Machine-learning estimates, not calculations

Within surrogate r2SCAN+rVV10, P-3m1 SiTe2(0001) on Pm-3m HoTl(110) is found to have a work of separation per unit area of 1.48 J m-2.

Pnma Ni2Ge(101) on Pm-3m LaMg(110) was studied in surrogate r2SCAN+rVV10, where its work of separation per unit area equals 2.97 J m-2.

Fd-3m LiGa(110) on Fm-3m TaC(100) was studied in surrogate r2SCAN+rVV10, where its work of separation per unit area equals 1.34 J m-2.

Within surrogate r2SCAN+rVV10, BN(110) [F4̄3m] covered by LaSn₃(100) [Pm3̄m] (remark: this method failed a lab check: work of separation) is found to have a work of separation per unit area of 1.06 J m-2.